According to ML-r2SCAN+rVV10, Zn2BeSeS2 (Cmc21) has a zero point energy of 46.9 meV/atom. According to ML-r2SCAN meta-GGA, CsRb3Au2F10 (P1) has an electron density of states mass of 10.7 m_e. At the ML-r2SCAN+rVV10 shifted to the HSE06 gap level, ordered Mg0.5Cd0.5Po (R3m) shows an onset of direct absorption at 1 per μm of 0.89 eV. According to ML-r2SCAN meta-GGA, MgAu4Ga (Cmmm) has a sunlight absorbed by an opaque piece of 22.4 %. At the ML-r2SCAN meta-GGA level, Zn2Cr3InAg7Rh3 (Amm2) shows an interband ε2 (3 eV) of 11.6. At the ML-r2SCAN meta-GGA level, KSiON (P212121) shows a hole Frohlich coupling of 6.7. At the ML-r2SCAN meta-GGA level, Sc5Co4Ni (P4/mmm) shows a lowest plasma frequency of 3.60 eV. At the ML-r2SCAN meta-GGA level, Al9Cu6Si6Ni5Ag4 (Cmmm) shows a spin polarisation of current of 15 %. At the ML-r2SCAN meta-GGA level, ZnAgSbSeS4 (P2) shows an elastic constant (C12) of 27 GPa. At the ML-r2SCAN+U level, Ba2MnBr6 (P-3m1) shows a predicted least direct gap slope with log volume of 1.34 eV. According to ML-r2SCAN+U and HSE06, NiSe2O5 (Pbcn) has a refractive index of 1.93. At the ML-r2SCAN meta-GGA level, Ba3ScZn4 (P4/mmm) shows an interband ε2 (0.75 eV) of 45.5.